Crystal	Space group	Theory	Electron band mass [mₑ]
LaB2O4Cl	P-1	ML-r²SCAN+rVV10	20
monoclinic C8H22I4Ge2Pb	P2_1/c, #14	ML-r²SCAN+rVV10	0.6
tetragonal Pb2CsI5	I4/mcm, #140	ML-r²SCAN+rVV10	0.4
trigonal PbFr2F6	P-3m1, #164	ML-r²SCAN	0.9